* Pt₆Os₃Sn₁₂Zn₂Al (No. 2), (101) surface plane: ML-DFT-r2SCAN γ_surf 1.1 J/m2